Rough figures, taken from calculations and perturbed at random.

The metastable (2+/+) double donor level above the valence band obtained with approximate DFT-r2SCAN for a H interstitial paired with substitutional N on the O site in anatase TiO2 is about 1.7 eV.
The metastable (2+/+) double donor level above the valence band obtained with approximate DFT-r2SCAN for substitutional Sr on the Hf site paired with substitutional S on the O site in monoclinic HfO2 is 1.9 eV.
Method: approximate DFT-HSE06; property: metastable (4-/5-) transition level above the valence band; structure: a vacancy of Zr next to interstitial H in HfZrO4 (Pc, an ordered alloy) (remark: v_Zr–H_i(-5) may not be converged); value: 4.1 eV.
The predicted metastable (2+/+) double donor level above the valence band for substitutional W on the Hf site paired with substitutional Sr on the Hf site in ordered Hf0.5Zr0.5O2 (Pc, no. 7, long-range-ordered alloy) (remark: the host may rearrange around Sr_Hf–W_Hf(+2)), using approximate DFT-r2SCAN, is -0.14 eV.
If you need the metastable (5+/4+) transition level above the valence band for C on O's site next to Zr on In's site in bixbyite In2O3 (Ia-3) (remark: the host may rearrange around C_O–Zr_In(+5); C_O–Zr_In(+5) may not be converged), approximate DFT-r2SCAN gives 1.70 eV.
